{"formula": "MoVIr₂", "sg": "Pmm2", "xc": "ML-r²SCAN", "longitudinal wave velocity [km s⁻¹]": 5.66}
{"formula": "Zr7N8", "sg": "R-3m", "xc": "ML-r²SCAN", "TD [K]": 653}
{"formula": "NaEu(BH4)3", "sg": "I-4", "xc": "ML-r²SCAN", "estimated Eg (direct) [eV]": 1.11}
{"formula": "SrMgPd₂", "sg": "P6₃/mmc", "xc": "ML-r²SCAN", "interband ε2 at 3 eV": 6.98}
{"formula": "TiCrRe2", "sg": "Fm-3m", "xc": "ML-r²SCAN", "RMS Fermi velocity [×10⁵ m/s]": 4.22}
{"formula": "Ti4FeAl2", "sg": "Cmcm", "xc": "ML-r²SCAN", "C11 [GPa]": 209}
{"formula": "SrCaRhGa", "sg": "R3m", "xc": "ML-r2SCAN+rVV10", "energy of the lowest plasmon mode [eV]": 7.6}
{"formula": "WNi6Pd", "sg": "P4/mmm", "xc": "ML-r²SCAN", "TD [K]": 434}